Surrogate-model predictions

ML-estimated r2SCAN+rVV10 gives a film of hexagonal BeO(10-10) on tetragonal Rb2HgO2(001) a work of interfacial separation of 0.29 J/m^2.